ML estimates for materials that may not exist.

[ML-HSE06 hybrid DFT] ordered Sn0.75Ge0.25Te (#123): predicted band gap = 0.15 eV